Properties predicted by machine learning (not simulated directly):

compound & space group & theory & c-axis refractive index at 589 nm \\
\hline
Na5In4I9 & I4/mmm & ML-r2SCAN+rVV10 shifted to the HSE06 gap & 2.5 \\
MnCeRbTe$_3$ & Cmcm & ML-r2SCAN+rVV10 shifted to the HSE06 gap & 2.6 \\
SnKCsI$_4$ & P$\bar{3}$ & ML-r2SCAN+rVV10 shifted to the HSE06 gap & 2.2 \\
EuLi$_3$SrO$_5$ & R$\bar{3}$m & ML-r2SCAN shifted to the HSE06 gap & 2.0 \\
Al$_4$CdSb$_4$S & Cm & ML-r2SCAN shifted to the HSE06 gap with spin–orbit coupling & 3.5 \\
InMnTaO6 & P42nm & ML-r2SCAN+U shifted to the HSE06 gap & 2.5 \\
Nb$_2$Ba$_2$O$_7$ & Cmcm & ML-r2SCAN shifted to the HSE06 gap & 2.2 \\
AuLi$_3$N$_6$O$_{12}$ & R$\bar{3}$, #148 & ML-r2SCAN+U shifted to the HSE06 gap & 1.8 \\
Na2RuF6 & P42/mnm & ML-r2SCAN shifted to the HSE06 gap & 1.5 \\
VMg$_4$S$_5$ & I4/m & ML-r2SCAN shifted to the HSE06 gap with spin–orbit coupling & 2.3 \\
CoY$_8$Te$_7$H$_{11}$ & P$\bar{1}$ & ML-r2SCAN shifted to the HSE06 gap with spin–orbit coupling & 3.1 \\
Ba$_2$CrCsAt$_8$ & P$\bar{3}$ & ML-r2SCAN+U+rVV10 shifted to the HSE06 gap & 2.5 \\
AlNaK$_2$Sb$_2$ & Ibam & ML-r2SCAN+rVV10 shifted to the HSE06 gap & 3.4 \\
W$_2$Ta$_2$O$_{11}$ & Fdd2 & ML-r2SCAN+U shifted to the HSE06 gap & 2.1 \\
Mg2VS3F2 & Pnma & ML-r2SCAN shifted to the HSE06 gap & 2.4 \\
MnSc$_6$Si$_2$S$_{14}$ & P3 & ML-r2SCAN shifted to the HSE06 gap & 2.8 \\
SnSrNa$_2$Br$_6$ & R3 & ML-r2SCAN shifted to the HSE06 gap with spin–orbit coupling & 2.0 \\
SmCoH6 & R-3m & ML-r2SCAN shifted to the HSE06 gap & 2.7 \\
SrMnBa$_2$S$_5$ & Cmc2$_1$ & ML-r2SCAN+rVV10 shifted to the HSE06 gap & 2.2 \\
SnLi$_4$S$_4$ & P$\bar{4}$2$_1$c & ML-r2SCAN shifted to the HSE06 gap & 2.2 \\
AuTl$_2$FrO$_2$ & C2/c & ML-r2SCAN shifted to the HSE06 gap & 2.6 \\
Cs$_4$Br$_3$Cl & Cmmm & ML-r2SCAN shifted to the HSE06 gap with spin–orbit coupling & 1.6 \\
YNaTe$_2$ & R$\bar{3}$m & ML-r2SCAN+rVV10 shifted to the HSE06 gap & 2.7 \\
ZrOSCl$_4$ & I$\bar{4}$ & ML-r2SCAN+rVV10 shifted to the HSE06 gap & 2.0 \\